Q: What does ML-r²SCAN+rVV10 and HSE06 give for monoclinic C$_{15}$H$_{16}$O$_{2}$ in #4?
A: The clamped-ion dielectric permittivity ε(∞) is 2.83.

Q: What does ML-r²SCAN and r²SCAN+rVV10 give for tetragonal ordered Hg$_{0.5}$Mg$_{0.5}$S in #122?
A: The clamped-ion dielectric permittivity ε(∞) is 5.51.

Task: estimate the ML-r²SCAN result for orthorhombic Ba$_{5}$P$_{2}$OS in #36.
Answer: clamped-ion dielectric permittivity ε(∞) 6.48

Task: estimate the ML-HSE result for orthorhombic Ag$_{2}$BiF$_{5}$ in #62.
Answer: clamped-ion dielectric permittivity ε(∞) 3.15

Task: estimate the ML-HSE result for hexagonal Sr$_{3}$GaN$_{3}$ in #176.
Answer: clamped-ion dielectric permittivity ε(∞) 5.50

Q: What does ML-HSE give for Sr8Zn12N5O10F5 in P1?
A: The clamped-ion dielectric permittivity ε(∞) is 3.77.

Task: estimate the ML-r²SCAN result for RbAg3ZrS4 in P-43m.
Answer: ε$_{∞}$ (r2SCAN) 4.53

Task: estimate the ML-HSEsol result for tetragonal VB$_{4}$Se$_{4}$ in #82.
Answer: clamped-ion dielectric permittivity ε(∞) 8.7

Q: What does ML-r²SCAN give for delta-AlO(OH) in #31?
A: The clamped-ion dielectric permittivity ε(∞) is 3.01.

Q: What does ML-HSE06, on the structure from r²SCANh give for PbCu2(SeO3)2Br2 in Cmcm?
A: The ε$_{∞}$ (HSE06) is 4.24.

Q: What does ML-r²SCAN give for tetragonal HgPdF$_{4}$ in #140?
A: The clamped-ion dielectric permittivity ε(∞) is 3.62.

Q: What does ML-r²SCAN and HSE06 give for monoclinic MoOF$_{3}$ in #8?
A: The clamped-ion dielectric permittivity ε(∞) is 4.11.

Q: What does ML-HSE give for orthorhombic Sr$_{3}$AsN in #74?
A: The clamped-ion dielectric permittivity ε(∞) is 6.91.

Task: estimate the ML-r²SCAN+rVV10 and PBEsol+U result for monoclinic C$_{7}$H$_{11}$NO$_{3}$S in #9.
Answer: clamped-ion dielectric permittivity ε(∞) 2.70

Q: What does ML-HSE give for monoclinic C$_{10}$H$_{18}$OS$_{4}$ in #4?
A: The clamped-ion dielectric permittivity ε(∞) is 2.72.

Q: What does ML-HSE06, on the structure from r²SCAN+rVV10 give for monoclinic CsSb in #14?
A: The ε$_{∞}$ (HSE06) is 6.71.

Task: estimate the ML-HSE result for tetragonal VBO$_{4}$ in #141.
Answer: clamped-ion dielectric permittivity ε(∞) 6.32

Task: estimate the ML-HSE result for cubic N in #227.
Answer: clamped-ion dielectric permittivity ε(∞) 2.44

Task: estimate the ML-r²SCAN and r²SCAN+rVV10 result for SrCu2Se2 in Pnma.
Answer: clamped-ion dielectric permittivity ε(∞) 8.8

Task: estimate the ML-r²SCAN and HSE06 result for Al2Zn10Se6S7 in P1.
Answer: clamped-ion dielectric permittivity ε(∞) 5.49

Q: What does ML-r²SCAN give for triclinic Ra$_{9}$Li$_{2}$Ga$_{3}$P$_{11}$ in #2?
A: The ε$_{∞}$ (r2SCAN) is 8.4.

Task: estimate the ML-r²SCAN result for triclinic Ga$_{24}$IrC$_{7}$N$_{32}$ in #1.
Answer: ε$_{∞}$ (r2SCAN) 5.72

Task: estimate the ML-r²SCAN and r²SCAN+rVV10 result for cubic Cr$_{4}$SiS$_{8}$ in #216.
Answer: clamped-ion dielectric permittivity ε(∞) 8.8

Q: What does ML-r²SCAN0 give for monoclinic BaNa$_{2}$YH$_{6}$Pd$_{2}$ in #8?
A: The clamped-ion dielectric permittivity ε(∞) is 5.84.

Q: What does ML-r²SCAN give for tetragonal Na$_{4}$TeAt$_{2}$O$_{4}$ in #139?
A: The ε$_{∞}$ (r2SCAN) is 3.78.

Task: estimate the ML-r²SCAN result for tetragonal NaMgInF$_{6}$ in #102.
Answer: clamped-ion dielectric permittivity ε(∞) 2.01

Q: What does ML-HSEsol give for orthorhombic Ag$_{3}$TaO$_{2}$S$_{2}$ in #35?
A: The clamped-ion dielectric permittivity ε(∞) is 4.65.

Q: What does ML-r²SCAN give for rhombohedral Ta$_{2}$TeMo$_{2}$O$_{14}$ in #166?
A: The ε$_{∞}$ (r2SCAN) is 4.42.

Task: estimate the ML-HSE06, on the structure from r²SCAN+U result for trigonal ZnMnIrO$_{6}$ in #163.
Answer: clamped-ion dielectric permittivity ε(∞) 8.9

Task: estimate the ML-r²SCAN result for Ho2TiO5 in Cmcm.
Answer: ε$_{∞}$ (r2SCAN) 4.09

Task: estimate the ML-r²SCAN result for YSF in P21/m.
Answer: clamped-ion dielectric permittivity ε(∞) 4.47

Q: What does ML-HSE give for rhombohedral Rb$_{3}$TlAt$_{4}$ in #166?
A: The clamped-ion dielectric permittivity ε(∞) is 3.71.